Output of a DFT surrogate (not simulated directly):

1. Gd2BiO2(101) on an AgTcO4(001) substrate: ML-r2SCAN+rVV10 minimum distance across the interface d_min 2.22 Å
2. Ti2InN(10-10) on a HfGeTe4(010) substrate, coincidence cell 2: ML-r2SCAN+rVV10 minimum distance across the interface d_min 2.72 Å
3. Bi2Al4O9(100) on a Ba2PdF6(100) substrate: ML-r2SCAN+rVV10 minimum distance across the interface d_min 2.31 Å
4. ZrS2(0001) on a Bi4Te3(10-14) substrate: ML-r2SCAN+rVV10 minimum distance across the interface d_min 3.07 Å
5. Nb2AlC(0001) on a TaO2(101) substrate, coincidence cell 2: ML-r2SCAN+rVV10 minimum distance across the interface d_min 2.07 Å
6. Ti2AlN(0001) on a NdS(100) substrate: ML-r2SCAN+rVV10 minimum distance across the interface d_min 2.53 Å
7. MgTiO3(10-14) on a Fe3Al2Si4(010) substrate: ML-r2SCAN+rVV10 minimum distance across the interface d_min 1.77 Å
8. Ba3TiS5(001) on a Ge(111) substrate: ML-r2SCAN+rVV10 minimum distance across the interface d_min 2.27 Å
9. GdInO3(10-10) on a FeGa3(001) substrate: ML-r2SCAN+rVV10 minimum distance across the interface d_min 1.86 Å
10. Cu6Sn5(001) on a K2SO4(100) substrate: ML-r2SCAN+rVV10 minimum distance across the interface d_min 2.13 Å
11. P6/mmm TaB2(0001) on P42/mnm MgF2(101): ML-r2SCAN+rVV10 minimum distance across the interface d_min 2.18 Å
12. Cu3VSe4(100) on a CaSe(100) substrate: ML-r2SCAN+rVV10 minimum distance across the interface d_min 2.35 Å
13. monoclinic Ga2O3(100) on a KSmS2(10-14) substrate: ML-r2SCAN+rVV10 minimum distance across the interface d_min 2.44 Å
14. In(101) on a VH2(111) substrate: ML-r2SCAN+rVV10 minimum distance across the interface d_min 2.34 Å
15. PtTe2(0001) on a Bi2O2Se(112) substrate: ML-r2SCAN+rVV10 minimum distance across the interface d_min 3.22 Å
16. Cu2HgSiS4(110) on a RbAu(110) substrate: ML-r2SCAN+rVV10 minimum distance across the interface d_min 2.49 Å
17. CaZrO3(010) on a TiC(100) substrate: ML-r2SCAN+rVV10 minimum distance across the interface d_min 1.97 Å
18. Hf3Si2(100) on an AlGaAs2(100) [zincblende (110)] substrate: ML-r2SCAN+rVV10 minimum distance across the interface d_min 2.43 Å
19. NbRu(110) on a Ba3Nb2O8(01-12) substrate: ML-r2SCAN+rVV10 minimum distance across the interface d_min 2.02 Å
20. MgCu2(100) on a trigonal Pr2O3(01-11) substrate: ML-r2SCAN+rVV10 minimum distance across the interface d_min 1.95 Å
21. LaS(100) on a Dy(10-11) substrate: ML-r2SCAN+rVV10 minimum distance across the interface d_min 2.73 Å
22. AlGaAs2(100) [zincblende (110)] on a ScAs(100) substrate: ML-r2SCAN+rVV10 minimum distance across the interface d_min 2.53 Å
23. Im-3m Li(100) on F-43m CdS(110): ML-r2SCAN+rVV10 minimum distance across the interface d_min 2.28 Å
24. Li(110) on a rhombohedral Ga2O3(01-12) substrate: ML-r2SCAN+rVV10 minimum distance across the interface d_min 1.84 Å